Predictions of a model fitted to DFT for known or invented materials (not first-principles results)

According to ML-r2SCAN meta-GGA, Li2SnGe2O6(OH)2 [#2] has a minimum lattice thermal conductivity of 1.36 W/(m K).
According to ML-r²SCAN+rVV10, La2NiGe2 (lanthanum nickel germanide) [#194] (remark: probably metallic, and in good metals electrons carry most of the heat) has a minimum lattice thermal conductivity of 0.607 W/(m K).